1. MnTa<sub>2</sub>NbS<sub>6</sub>(0 1 1) (space group P-1): ML-DFT-r2SCAN E<sub>ads</sub>(H) from r2SCAN 0.0 eV
2. NdPdSn(10-10) (space group P-62m): ML-RPBE HCOO adsorption energy (RPBE) -2.9 eV
3. Rb<sub>2</sub>PtHg(2 1 1) (space group Fm-3m): ML-RPBE nitrogen adsorption energy calculated with the RPBE functional 1.1 eV
4. Li<sub>4</sub>Ca<sub>3</sub>Hf<sub>3</sub>C<sub>6</sub>N<sub>6</sub>(0001) (space group P6<sub>3</sub>/mcm): ML-DFT-r2SCAN E<sub>ads</sub>(Cl) from r2SCAN -2.1 eV
5. Ca<sub>2</sub>Sc<sub>8</sub>Pt<sub>9</sub>(11-23) (space group R-3m): ML-RPBE sulfur adsorption energy calculated with the RPBE functional -2.6 eV
6. La<sub>3</sub>MnAl<sub>12</sub>Rh<sub>2</sub>(2 0 -3) (space group C2/m): ML-RPBE sulfur adsorption energy calculated with the RPBE functional -2.2 eV
7. Si<sub>3</sub>CuAl<sub>4</sub>(1 1 0) (space group Im-3m): an ML model of the study of adsorption in HSE06 (starting from r2SCAN's structures) ΔE<sub>ads</sub>(CH<sub>3</sub>) at the HSE06 level 0.4 eV
8. MgIrGa(10-10) (space group P-6m2): ML-DFT-r2SCAN E<sub>ads</sub>(H) from r2SCAN -0.6 eV
9. W<sub>2</sub>RuPt(0 0 1) (space group P4/mmm): ML-RPBE CO adsorption energy (RPBE) -1.6 eV
10. SrCaAg6 (space group Pmm2), (100) surface: ML-RPBE hydrogen adsorption energy calculated with the RPBE functional -0.1 eV
11. RhAg<sub>4</sub>Zn<sub>5</sub>(1 0 4) (space group P4/mmm): an ML model of the study of adsorption in HSE06 (starting from r2SCAN's structures) ΔE_S* (HSE06) -1.1 eV
12. Fe<sub>5</sub>CoNi<sub>5</sub>Pt<sub>2</sub>(3 1 0) (space group P4/m): ML-RPBE nitrogen adsorption energy calculated with the RPBE functional -0.1 eV
13. IrZnGe<sub>2</sub>(10-10) (space group P-3m1): ML-RPBE CO adsorption energy (RPBE) -0.7 eV
14. TiVC<sub>2</sub>(10-14) (space group R-3m): ML-DFT-r2SCAN E<sub>ads</sub>(H) from r2SCAN -0.1 eV
15. LaFe<sub>9</sub>Si<sub>4</sub>(3 1 0) (space group I4/mcm): an ML model of the study of adsorption in HSE06 (starting from r2SCAN's structures) ΔE_H* (HSE06) -0.9 eV
16. Al<sub>4</sub>Cr<sub>3</sub>CuPbS<sub>11</sub>(10-12) (space group P-31m): ML-RPBE hydrogen adsorption energy calculated with the RPBE functional -0.2 eV